Estimates from a network trained on simulations for possibly hypothetical materials (not calculations).

When amorphous Zr94Ta6 oxide is calculated with ML-r2SCAN+rVV10 (remark: a learned potential made the glass), the E_form is -3.6 eV/atom. We ran ML-DFT (r2SCAN) on the (110) surface of ZnSi3 (space group Pm-3m) and found that its work function φ is 4.5 eV.